Note: every value here is a machine-learned estimate of the named method's result; none was calculated or measured. Some random noise has been added.

Note that the ML-predicted hybrid DFT (HSE06) E_bind (> 0 is attractive) for neutral defects for Pd on B's site next to interstitial B in h-BN (P63/mmc) is 7.71 eV.
Property: binding energy (positive if they attract) (between neutral defects); system: the Na_i–Va_Si pair in hafnon (HfSiO4); ML-predicted hybrid DFT (HSE06) value: about 6.78 eV.
Here the binding energy (positive if they attract) (between neutral defects) for a nearest-neighbor Ta_Zr–Pdᵢ pair in monoclinic ZrO₂ is given by ML-predicted hybrid DFT (HSE06) as 0.6 eV.
We consider a defect pair in ML WS2 with Sb at a site normally held by S next to the Cr adatom, for which the ML-predicted hybrid DFT (HSE06) neutral-state binding energy is 1.7 eV.
Going by ML-predicted hybrid DFT (HSE06), the pairing energy (isolated defects minus complex) for neutral pair from neutral constituents for the silicon–nitrogen complex (Si_In–N_O) in cubic In2O3 should be about 2.0 eV.
Using ML-predicted hybrid DFT (HSE06), we find that the E_bind (neutral pair from neutral constituents, energy released on pairing) for Se replacing O neighboring Mg replacing Zr (Se(O)–Mg(Zr)) in HfZrO4 (hafnium zirconate) (Pc, ordered alloy structure) is 2.0 eV.
Property: binding energy E_b for neutral defects (isolated defects minus complex); system: the complex formed by a Si substitutional on S and a H substitutional on S in 2H-tungsten disulfide; ML-predicted hybrid DFT (HSE06) value: about 0.6 eV.
Within the ML-predicted hybrid DFT (HSE06) approximation, the binding energy (positive if they attract) (between neutral defects) for Sc on the Ga site paired with Sb on the Ga site (Sc(Ga)–Sb(Ga)) in monoclinic Ga2O3 takes the value 0.5 eV.
ML-predicted hybrid DFT (HSE06) predicts the complex binding energy (> 0 is attractive) for neutral pair from neutral constituents for Zn-site Co next to Zn-site Cr (Co(Zn)–Cr(Zn)) in zincblende zinc(II) selenide (F-43m) to be 1.4 eV.
In the ML-predicted hybrid DFT (HSE06) description of the $\mathrm{Cu_{Ca}}$–$\mathrm{Te_{F}}$ center in fluorite calcium difluoride, the pair binding energy (positive = bound) for neutral defects is about 3.7 eV.
If ML-predicted hybrid DFT (HSE06) is used for a Cu interstitial defect next to Ge-site Na in α-quartz GeO2 (P3121, trigonal), the resulting binding energy (positive if they attract) (between neutral defects) is 5.4 eV.
Q: What is the ML-predicted hybrid DFT (HSE06) binding energy of the complex (positive = bound) for neutral defects for a F_Te-H_i pair in Te1 Zn1? A: 1.7 eV.
At the ML-predicted hybrid DFT (HSE06) level, the Eb for neutral defects (positive means attraction) for the S_O–B_i pair in hexagonal La2O3 is 0.58 eV.
The table lists the ML-predicted hybrid DFT (HSE06) binding energy (positive if they attract) (between neutral defects) for a complex of a ruthenium interstitial and a boron interstitial in ceria (CeO2) (Fm-3m) as 0.5 eV.
